Estimated by a model fitted to DFT

* monoclinic HfO₂, C–Si defect pair (Cᵢ–Si_Hf): ML-predicted HSE06 binding energy (positive if they attract) (Si_Hf(0) + C_i(+2) → Si_Hf–C_i(+2)) 2.89 eV